Neural-network predictions for known or invented materials

ML-RPBE gives the (11-3) surface of Al3Si4Pt3Au2 (space group C2/m) a RPBE ΔE_ads(*O) of -1.1 eV.

ML-RPBE gives the (001) surface of MgCrN2 (space group C2/c) a RPBE ΔE_ads(*H) of -0.4 eV.

ML-RPBE predicts that a (010)-oriented SrK2As2 surface (space group Pc) has a RPBE ΔE_ads(*S) of -1.4 eV.

ML-RPBE predicts that a (001)-oriented SmLa2Zn surface (space group Pmma) has a *CH3 adsorption energy ΔE from RPBE of 0.4 eV.